Surrogate-model predictions (not simulated directly)

We ran ML-r²SCAN+rVV10 on tetragonal BaZrN2(001) with a pyrochlore La2Zr2O7(110) overlayer (remark: this method failed a lab check) and found that its work of separation W_sep is 0.92 J/m^2.